Estimates from a network trained on simulations for known or invented materials:

[ML-RPBE] Hf2TaC2 (C2/c), (10-1) surface: O adsorption energy (RPBE) = -2.79 eV
[ML-DFT-r2SCAN] HfSc8TiC8 (Pmm2), (011) surface: ΔE_H₂O* (r2SCAN) = -1.23 eV
[an ML model of the study of adsorption in HSE06 (starting from r²SCAN's structures)] lutetium nitride (LuN) (Fm3̄m), (100) facet: HSE06 adsorption energy of CO = -0.94 eV
[ML-RPBE] Y3CoSi4 (P-62c), (11-24) surface: ΔE_ads(CH₃) at the RPBE level = 0.26 eV